Surrogate-model predictions

Task: estimate the surrogate HSE result for Cu on Hf's site next to Sn on Hf's site in HfO2 in Pca21 (remark: shallow levels aren't counted).
Answer: transition level above valence band (-2/-3) 2.88 eV

Q: What does surrogate HSE give for Ag on C's site next to C on Si's site in 4H-SiC in P63mc (remark: shallow levels aren't counted)?
A: The transition level above valence band (+1/0) is 0.96 eV.